Estimated by a model fitted to DFT

ML-r2SCAN+rVV10 gives an I4/mmm In(101)/P63mc MoN(10-10) stack a work per unit area to separate the interface into two free surfaces of 1.5 J m⁻².
ML-r2SCAN+rVV10 gives Fddd TiSi2(111) on Im-3m W(100) a work per unit area to separate the interface into two free surfaces of 5 J m⁻².